Estimates for ideal, clean interfaces

[ML-predicted r2SCAN+rVV10] RuSi (110) covered by Ti (0001) (remark: this method has passed no lab check, and failed one on pairs that react): work of separation = 4.54 J m⁻²
[ML-predicted r2SCAN+rVV10] Co2B (101) (I4/mcm) on top of MgAl2Se4 (0001) (R-3m) (remark: this method failed a lab check: work of separation): work of separation = 0.59 J m⁻²
[ML-predicted r2SCAN+rVV10] Pnma PtSi(011) on P63/mmc Tl(0001): work of separation = 1.37 J m⁻²
[ML-predicted r2SCAN+rVV10] Cd (10-10) (P63/mmc) on top of K2Te (111) (Fm-3m) (remark: this method failed a lab check: work of separation): work of separation = 0.35 J m⁻²
[ML-predicted r2SCAN+rVV10] NbN (001) covered by Sr (111) (remark: this method has passed no lab check, and failed one on pairs that react): work of separation = 1.19 J m⁻²
[ML-predicted r2SCAN+rVV10] Pt3Te4 (0001) (R-3m) on top of Zn3Mo2O9 (001) (P21/m) (remark: this method failed a lab check: work of separation): work of separation = 0.32 J m⁻²
[ML-predicted r2SCAN+rVV10] Cr3C2 (001) (Pnma) on top of SnTe (100) (Fm-3m) (remark: this method failed a lab check: work of separation): work of separation = 2.21 J m⁻²
[ML-predicted r2SCAN+rVV10] K2Te (111) (Fm-3m) on top of BAs (111)B (F-43m): work of separation = 0.38 J m⁻²
[ML-predicted r2SCAN+rVV10] F-43m TiPtGe(110) on Fddd Sc2Te3(001): work of separation = 1.87 J m⁻²
[ML-predicted r2SCAN+rVV10] Pb (111) (Fm-3m) on top of PdCu3 (111) (Pm-3m): work of separation = 2.1 J m⁻²
[ML-predicted r2SCAN+rVV10] YAlO3 (100) covered by CoAl (110) (remark: this method failed a lab check: a work of adhesion's change between two substrates): work of separation = 1.5 J m⁻²
[ML-predicted r2SCAN+rVV10] Y4C5 (100) (Pbam) on top of TaSe3 (10-1) (P21/m): work of separation = 1.59 J m⁻²
[ML-predicted r2SCAN+rVV10] PtTe2 (0001) (P-3m1) on top of ScVO4 (100) (I41/amd) (remark: this method failed a lab check: work of separation): work of separation = 0.37 J m⁻²
[ML-predicted r2SCAN+rVV10] Na(110) on Sr-ended SrVO3(001) (cubic perovskite structure) (remark: this method has passed no lab check, and failed one on pairs that react): work of separation = 0.46 J m⁻²
[ML-predicted r2SCAN+rVV10] Ni (111) (Fm-3m) on top of Ti (10-11) (P63/mmc): work of separation = 5.22 J m⁻²
[ML-predicted r2SCAN+rVV10] BaB2Se6 (001) (Cmce) on top of GaAs (110) (F-43m): work of separation = 0.27 J m⁻²
[ML-predicted r2SCAN+rVV10] Ti2GaN (0001) (P63/mmc) on top of Mg2GeO4 (111) (Fd-3m) (remark: this method failed a lab check: work of separation): work of separation = 4.69 J m⁻²
[ML-predicted r2SCAN+rVV10] P212121 BeO2H2(011) on P212121 BaGeO3(001): work of separation = 0.82 J m⁻²
[ML-predicted r2SCAN+rVV10] P63/mmc Pt2B(0001) on Fddd TiGe2(010): work of separation = 3.25 J m⁻²
[ML-predicted r2SCAN+rVV10] I4/mmm Hf3Te2(001) on I-42d AgInSe2(101) (remark: this method failed a lab check: work of separation): work of separation = 0.3 J m⁻²
[ML-predicted r2SCAN+rVV10] LiYF4 (112) covered by V (110) (remark: this method failed a lab check: a work of adhesion's change between two substrates): work of separation = 0.82 J m⁻²
[ML-predicted r2SCAN+rVV10] TaP (001) (I41md) on top of BaNbO3 (100) (Pm-3m): work of separation = 2.97 J m⁻²
[ML-predicted r2SCAN+rVV10] Be(0001) on PtSi(011) (MnP structure) (remark: this method has passed no lab check, and failed one on pairs that react): work of separation = 2.13 J m⁻²
[ML-predicted r2SCAN+rVV10] Fm-3m ZrN(100) on P-6m2 WN(10-10): work of separation = 2.49 J m⁻²